ML-r²SCAN+U predicts that an YLaO₂Se(100) slab [P2₁/m, No. 11] has a surface formation energy of 0.79 J/m^2.

ML-HSE06 gives Zr₃Ca₂O₈ [P2₁, No. 4] a predicted electronic band gap of 5.72 eV.